Estimates, from a fitted model

# ML-estimated formation enthalpy [eV/atom]; ML-estimated bulk modulus K [GPa]
AgSc₂ -0.24 76
Cr₃Ti₆Sr₆CN₁₄ -1.4 127
Cu₂Ca -0.13 64
orthorhombic Ba₃Cl₂O₂ (Pnma) -3.0 45.2
BiTi₂ -0.30 88
F2Pt -1.2 106
triclinic AuPSe₄ (P1̄) -0.09 14.7
Pd₂Mo -0.09 227
TeMn₂O₃Br₂ -1.4 33.9
V6Rh10Ge9Pt2 -0.50 192
Er₂Se₂S -2.2 65
Zn₃Dy₃Li -0.34 54
Zn₅Y₃ -0.45 69
Co(BrO3)2 -0.27 23.9
Ba₇Ti 0.06 10.1
InSe2 -0.47 32.2
GeCoF₄ -2.2 41.0
PCl₅ (phosphorus(V) chloride) -0.75 7.5
Nb7N -0.30 202
BeSrH₄ -0.42 40.8
Cu2CrO5 -1.2 54
Cr₁₀Nd₆O₃₉ -2.4 53
Yb₃B -0.24 34.2
Na2PdCl6 -1.2 17.8
SrPb₀.₉Pt₀.₁O₃ -1.9 131
tetragonal Ti₂WS₆ (P4₂/mnm) -1.2 54
AlZnGeO₄F -2.6 137
orthorhombic MnIO₄ (Cmcm) -1.0 44.0
C₆Te₆ 0.67 25.9
Ga₁₂CaO₁₉ -2.3 199
Nd2Sn2S7 -1.4 73
SmCo₀.₈Fe₀.₂O₂.₉₈₂ -2.6 178